Within ML-DFT-r2SCAN, the amorphous HfO2–largely disordered PbW interface, with 2 O/nm² at the interface (remark: a learned potential made the glass; this method failed a lab check) is found to have an effective work function of 4.31 eV.

Within ML-DFT-r2SCAN, the amorphous HfO2–TiZr interface (remark: a learned potential made the glass; this method failed a lab check) is found to have an effective work function of 3.56 eV.